Rough figures, taken from calculations and perturbed at random.

Our approximate r2SCAN+rVV10 with HSE06 band edges estimate of the CBM of CaFI relative to In2Se3-oct for CaFI on In2Se3-oct is about 3.78 eV.
What does approximate HSE06 + spin-orbit coupling give for the CBM of ZnSe0.625Te0.375 relative to InP of InP/ZnSeTe (Te content 37.5%), pseudomorphic on InP(110) (remark: this method failed a lab check: barrier for electrons)? about 0.26 eV.
At the approximate r²SCAN level, the unrelaxed Wad for a largely disordered AlZn electrode on a-Al2O3, interfacial oxygen 4.5 nm⁻² (remark: a learned potential made the glass) is about 3.11 J/m².
Approximate r²SCAN predicts the energy of partitioning from In0.5Ga0.5As into In0.5Al0.5As for Zn_Al, Zn_Ga or Zn_In at the In0.5Al0.5As/In0.5Ga0.5As(001) interface (incorporated dose: 1.44x10^14 at/cm2) to be about 0.14 eV.
Property: electron SBH shift; system: an atom of indium inserted among 1 Ti, 4 Ge and 2 Si neighbours in a void of the amorphous Ti0.50(Si,Ge)0.50 contact film on Si0.5Ge0.5 (sample no. 11, site no. 1); approximate r2SCAN (VASP, relaxed) value: about -0.31 eV.
Applied to P_{i} migration in zinc-blende boron monoarsenide (No. 216, singly positive), approximate r²SCAN gives the Em (3D) as about 1.0 eV.
Density functional theory with approximate r²SCAN puts the E(d = 3.23 Å) − E(nearest pair) for q = +1 (lowest found) for a defect pair of Mg replacing Zn and Cl replacing O (Mg_{Zn}–Cl_{O}) in wurtzite zinc monoxide at about -0.2 eV.
